Estimates for ideal, clean interfaces

1. BaSnO3(100)/ZnAs(001) stack: ML-predicted r²SCAN+rVV10 work of separation W_sep 1.2 J/m2
2. Cu3Au(111) on YSi(111) (CrB structure): ML-predicted r²SCAN+rVV10 (remark: this method has passed no lab check, and failed one on pairs that react) work of separation W_sep 2.34 J/m2
3. LaInO3(110)/Ta3N5(110) stack: ML-predicted r²SCAN+rVV10 work of separation W_sep 2.02 J/m2
4. Ni(111) on YOF(0001) (rhombohedral oxyfluoride structure): ML-predicted r²SCAN+rVV10 (remark: this method failed a lab check: a work of adhesion's change between two substrates) work of separation W_sep 0.59 J/m2
5. Pnnm CrB4(101) on P-43m Cu3VSe4(100): ML-predicted r²SCAN+rVV10 (remark: this method failed a lab check: work of separation) work of separation W_sep 1.34 J/m2
6. NiGe(001)/V3Si(100) stack: ML-predicted r²SCAN+rVV10 work of separation W_sep 3.57 J/m2
7. Pd7Se2(001)/Rb2S(110) stack: ML-predicted r²SCAN+rVV10 (remark: this method failed a lab check: work of separation) work of separation W_sep 0.91 J/m2
8. RuSb2(010)/PbTe(110) stack: ML-predicted r²SCAN+rVV10 work of separation W_sep 0.73 J/m2
9. Si(100)/ZnAl2Se4(100) stack: ML-predicted r²SCAN+rVV10 work of separation W_sep 1.15 J/m2
10. ZrAl3(001)/LaPt2(100) stack: ML-predicted r²SCAN+rVV10 work of separation W_sep 3.53 J/m2
11. CoAl(100)/Bi2O2Se(112) stack: ML-predicted r²SCAN+rVV10 (remark: this method failed a lab check: work of separation) work of separation W_sep 2.89 J/m2
12. Fm-3m Ag(110) on P21/c MoO2(10-1): ML-predicted r²SCAN+rVV10 work of separation W_sep 0.93 J/m2
13. Cu2CdGeS4(110)/ZnSiN2(100) stack: ML-predicted r²SCAN+rVV10 work of separation W_sep 0.79 J/m2
14. Pb(001) on NaCl(110) (rock salt structure): ML-predicted r²SCAN+rVV10 (remark: this method failed a lab check: a work of adhesion's change between two substrates) work of separation W_sep 0.28 J/m2
15. Ibam Ti6Ge5(011) on Pm-3m ScAl3(110): ML-predicted r²SCAN+rVV10 work of separation W_sep 2.72 J/m2
16. Cu3Au(100)/LaZn5(10-10) stack: ML-predicted r²SCAN+rVV10 work of separation W_sep 3.03 J/m2
17. Pm-3m Ti3InN(100) on F-43m BP(100): ML-predicted r²SCAN+rVV10 (remark: this method failed a lab check: work of separation) work of separation W_sep 3.69 J/m2
18. F-43m NbFeSb(110) on P4/mmm K2PdCl4(201): ML-predicted r²SCAN+rVV10 work of separation W_sep 0.9 J/m2
19. Li(110)/Ba5Nb4O15(0001) stack: ML-predicted r²SCAN+rVV10 (remark: this method failed a lab check: work of separation) work of separation W_sep 1.46 J/m2
20. P31c Si3N4(10-10) on Fm-3m LiBr(100): ML-predicted r²SCAN+rVV10 work of separation W_sep 0.99 J/m2
21. Ni3Sn4(001)/Ba2CaWO6(110) stack: ML-predicted r²SCAN+rVV10 (remark: this method failed a lab check: work of separation) work of separation W_sep 0.91 J/m2
22. ErMg(110)/La2O2Te(103) stack: ML-predicted r²SCAN+rVV10 (remark: this method failed a lab check: work of separation) work of separation W_sep 1.31 J/m2
23. Nb5Te4(110)/MgCl2(0001) stack: ML-predicted r²SCAN+rVV10 (remark: this method failed a lab check: work of separation) work of separation W_sep 0.14 J/m2
24. Pt2Si3(10-10)/AlP(100) stack: ML-predicted r²SCAN+rVV10 (remark: this method failed a lab check: work of separation) work of separation W_sep 2.1 J/m2